Estimates for ideal, clean interfaces

| crystal | functional | remark | interface separation energy [J/m²] |
|---|---|---|---|
| I4/m Zr5Te4(110) on P21/c NdSe2(100) | ML-estimated r2SCAN+rVV10 | this method failed a lab check: work of separation | 0.72 |
| thallium hexachloroplatinate (111)/hexagonal boron nitride (0001) stack | ML-estimated r2SCAN+rVV10 | - | 0.35 |
| P63/mmc Ru(0001) on F-43m GaAs(110) | ML-estimated r2SCAN+rVV10 | this method failed a lab check: work of separation | 2.51 |
| platinum manganese (110)/MnPd(110) stack | ML-estimated r2SCAN+rVV10 | - | 3.96 |
| SmRh(110)/potassium aurate (010) stack | ML-estimated r2SCAN+rVV10 | this method failed a lab check: work of separation | 0.86 |
| R-3m HgIn(01-12) on Fd-3m TiW(100) [bcc (100)] | ML-estimated r2SCAN+rVV10 | - | 2.56 |
| rubidium oxide (111)/RbDyO₂(101̄1) stack | ML-estimated r2SCAN+rVV10 | - | 0.47 |
| Nb₃Se₄(101̄0)/potassium tantalate (110) stack | ML-estimated r2SCAN+rVV10 | this method failed a lab check: work of separation | 1.39 |